{"formula": "tetragonal Zr₂Tb₂O₅S₂", "sg": "I4/mmm", "case": "N dopant on an O site (NO)", "xc": "ML-HSE06", "remark": "further charges may be stable; 4f levels left out", "(0/-) CTL above the VBM [eV]": 0.19}
{"formula": "monoclinic Si₂SeS₃", "sg": "Cm", "case": "vanadium dopant on a Si site", "xc": "ML-r2SCAN+rVV10 with HSE06 band edges", "remark": "further charges may be stable", "(0/-) CTL above the VBM [eV]": 2.09}
{"formula": "tetragonal ZnCd₃Se₄", "sg": "I-42m", "case": "Se-on-Cd antisite (SeCd)", "xc": "ML-r2SCAN+rVV10 with HSE06 band edges", "remark": "further charges may be stable", "(0/-) CTL above the VBM [eV]": 1.61}
{"formula": "orthorhombic Y₄BaO₇", "sg": "Pmn2₁", "case": "O vacancy (VO)", "xc": "ML-r2SCAN with HSE06 band edges", "remark": "further charges may be stable", "(0/-) CTL above the VBM [eV]": 4.70}